# Output of a DFT surrogate for known or invented materials

With ML-DFT (r2SCAN), we obtain for Na2Ir(OH)6 [R-3, no. 148] a mean electron effective mass of 12.1 electron masses.
With ML-hybrid DFT (HSE06), we obtain for CoRuO4 [I41md] a predicted band gap of 0.48 eV.
With ML-r2SCAN and r2SCAN+rVV10, we obtain for Ba2AlCrTe5 [Pmn21] a static dielectric constant of 14.0.
With ML-HSE06+D3, we obtain for LiLa8Tl7S16 [P-1] an electronic permittivity of 6.28.
Calculations on Al5GeP4 [I-4m2] with ML-DFT (r2SCAN) yield a plasma frequency of 2.91 eV.
With ML-DFT (r2SCAN), we obtain for a CoIr electrode on a-ZrO2 (remark: a learned potential made the glass) a unrelaxed work of separation of 2.13 J/m².
With an ML model of a dielectric-dependent hybrid + spin-orbit coupling, we obtain for the junction between β-Al1.25In0.25Ga0.5O3 and β-(AlxGa1−x)2O3 (x = 0.625) on a (001) β-Al1.5In0.5O3 substrate (remark: this method failed a lab check) a hole barrier from the first layer into the second of -0.02 eV.
With ML-r2SCAN with hybrid band edges, we obtain for amorphous Zr0.8Ta0.2O2.1 on GaAs (remark: a learned potential made the glass; this method failed a lab check) an electron barrier of 1.44 eV.
Calculations on melt-quenched amorphous silicon calcium aluminum oxynitride (Ca/(Si+Ca+Al) = 0.1, Al/(Si+Ca+Al) = 0.1, N/(N+O) = 0.5) with ML-r2SCAN+rVV10 (remark: a learned potential made the glass) yield a formation energy of -2.02 eV/atom.
With ML-DD-RSH-CAM, we obtain for B on C's site in C17H19NO3 [P21] (remark: further charges may be stable) a transition level above valence band (0/-1) of 3.78 eV.
With ML-r2SCAN with HSE06's shift, we obtain for glassy (HfO2)0.687(Al2O3)0.205(ZrO2)0.108 (remark: a learned potential made the glass; this method failed a lab check) a predicted Tauc gap of 5.53 eV.
Calculations on ruthenium monosilicide (110) (P213)/ScAlN2(010) (Pmc21) [wurtzite (10-10)] with ML-r2SCAN+rVV10 (remark: this method failed a lab check) yield a work of separation of 2.64 J/m².